Surrogate-model predictions

## α-quartz GeO2 in P3121, Ba on Ge's site next to a vacancy of Ge
surrogate DFT-HSE06 results
binding energy (positive if they attract) (Ba_Ge(-2) + v_Ge(0) → Ba_Ge–v_Ge(-2)): 3.14 eV

## monoclinic zirconium(IV) oxide in P21/c, #14, Mg–Cl complex (Mg_Zr–Cl_i)
ML-predicted DFT-HSE06 results
remark: shallow levels aren't counted
transition level above valence band (+1/-1): 1.32 eV

## β-gallium sesquioxide in C2/m, #12, Li–Mo complex (Li_Ga–Mo_Ga)
surrogate DFT-HSE06 results
binding energy (positive if they attract) (Li_Ga(-2) + Mo_Ga(+2) → Li_Ga–Mo_Ga(0)): 1.9 eV

## cubic red copper oxide in Pn-3m, #224, As–F complex (As_O–F_O)
surrogate DFT-HSE06 results
binding energy (positive if they attract) (As_O(-1) + F_O(0) → As_O–F_O(-1)): 0.27 eV

## HfZrO4 in Pc, Fe on Hf's site next to interstitial Mn, an ordered alloy
estimated DFT-HSE06 results
remark: shallow levels aren't counted
transition level above valence band (+3/+2): 1.67 eV

## A-lanthanum sesquioxide, Se–Na complex (Se_O–Na_i)
surrogate DFT-HSE06 results
binding energy (positive if they attract) (Se_O(+4) + Na_i(+1) → Se_O–Na_i(+5)): -0.23 eV

## β-trisilicon tetranitride, Ga–Sb complex (Ga_Si–Sb_Si)
ML-DFT-HSE06 results
binding energy (positive if they attract) (Ga_Si(0) + Sb_Si(+1) → Ga_Si–Sb_Si(+1)): 0.12 eV

## CdTe in F-43m, Zr migration by the vacancy mechanism, zinc-blende, on Cd's site, paired with a vacancy of Cd, charge 0
surrogate DFT-r2SCAN results
migration barrier: 1.33 eV

## 4H-carborundum, Si-vacancy-assisted migration of Si-site Sr, charge state +2
estimated DFT-r2SCAN results
migration barrier: 4.72 eV

## cubic carbon in Fd-3m, #227, Si–K complex (Si_C–K_i)
ML-DFT-HSE06 results
remark: shallow levels aren't counted
transition level above valence band (+1/-1): 5.27 eV

## h-boron nitride, B–Cu complex (B_N–Cu_i)
surrogate DFT-HSE06 results
binding energy (positive if they attract) (B_N(-1) + Cu_i(0) → B_N–Cu_i(-1)): 3.44 eV

## anatase TiO2 in I41/amd, Mg on Ti's site next to interstitial vanadium (V, which isn't a vacancy)
ML-DFT-HSE06 results
binding energy (positive if they attract) (Fermi level at the host's own trapped hole's level): 0.19 eV

## romarchite (tin(II) oxide), Ag–C complex (Ag_Sn–C_O)
surrogate DFT-HSE06 results
remark: shallow levels aren't counted
transition level above valence band (+2/-1): 0.58 eV

## BeO in P63mc, Pd migration by the interstitial mechanism, wurtzite, charge 0
ML-predicted DFT-r2SCAN results
migration barrier: 0.57 eV

## corundum aluminum(III) oxide, diffusion of interstitial Mn, charge state +2
estimated DFT-r2SCAN results
migration barrier: 3.21 eV

## wurtzite AlN in P63mc, Hf on Al's site next to P on N's site
ML-predicted DFT-HSE06 results
binding energy (positive if they attract) (Fermi level at mid-gap): -0.03 eV

## gallium monoarsenide, C–Sc complex (C_As–Sc_Ga)
ML-predicted DFT-HSE06 results
binding energy (positive if they attract) (between neutral defects): 0.19 eV

## zinc-blende SiGe, Sb–H complex (Sb_Si–H_i), an ordered alloy
estimated DFT-HSE06 results
binding energy (positive if they attract) (between neutral defects): 1.46 eV

## fluorite-type cobalt disilicide, Co-vacancy-assisted migration of Co-site Fe
ML-predicted DFT-r2SCAN results
migration barrier: 2.59 eV

## fluorite calcium difluoride, Ta–Y complex (Ta_Ca–Y_Ca)
ML-DFT-HSE06 results
binding energy (positive if they attract) (Fermi level at the conduction band's bottom): 0.6 eV

## germanium, Bi–Cr complex (Bi_Ge–Cr_i)
ML-estimated DFT-HSE06 results
remark: shallow levels aren't counted
transition level above valence band (+2/+1): 0.37 eV

## monoclinic hafnium(IV) oxide, Ba–Na complex (Ba_Hf–Na_Hf)
surrogate DFT-HSE06 results
remark: shallow levels aren't counted
transition level above valence band (-3/-5): 2.68 eV

## orthorhombic disilicon dinitride oxide in Cmc21, #36, Se–Cr complex (Se_N–Cr_i)
ML-estimated DFT-HSE06 results
binding energy (positive if they attract) (between neutral defects): 1.02 eV

## bulk 2H-tungsten(IV) selenide, diffusion of interstitial Ga, charge state 0
ML-DFT-r2SCAN results
migration barrier: 1.33 eV